Neural-network predictions for materials that may not exist (not simulated directly).

Q: What does ML-r²SCAN+rVV10 give for MgAl4C2 [Cmmm]?
A: The interband ε2 (0.5 eV) is 20.

Q: What does ML-r2SCAN give for FeMn2Ni9 [P4/mmm]?
A: The states at Fermi level with spin-orbit coupling is 0.50 per eV per atom.

Q: What does ML-r2SCAN give for V3Cr2Ga3 [Imm2]?
A: The interband ε2 (3 eV) is 21.

Task: estimate the ML-HSE06 result for Ba2RaO3 [P-3m1].
Answer: birefringence 0.00

Task: estimate the ML-r²SCAN+U+rVV10 result for AgMnBrF6 [C2].
Answer: predicted least direct gap 0.4 eV

Task: estimate the ML-r²SCAN with spin–orbit coupling result for Sr3Ga2As4 [Pnnm].
Answer: valence spin splitting coefficient α 0.000 eV Å

Task: estimate the ML-r2SCAN result for Ga4Ni3Rh2 [Immm].
Answer: elastic constant (C13) 152 GPa

Task: estimate the ML-r2SCAN result for Ag2CaSnO4 [I-4].
Answer: bulk over shear modulus 7.8

Task: estimate the ML-r2SCAN result for Cu3Li [Pm-3m].
Answer: widest phonon gap 70 cm-1

Q: What does ML-r2SCAN give for AgCdF4 [C2/m]?
A: The elastic constant (C44) is 16 GPa.

Q: What does ML-r2SCAN give for PbLiSF [P4/nmm]?
A: The Debye temperature of the mean phonon frequency is 379 K.

Task: estimate the ML-r²SCAN+rVV10 shifted to the HSE06 gap result for Mn2HfSe4 [C2/m].
Answer: direct absorption at 589 nm 13 per μm